Surrogate-model predictions

{"formula": "polar orthorhombic HfO2", "case": "extra, interstitial F atom paired with a H interstitial", "xc": "ML-predicted HSE06", "neutral complex dissociation energy [eV]": 4.78}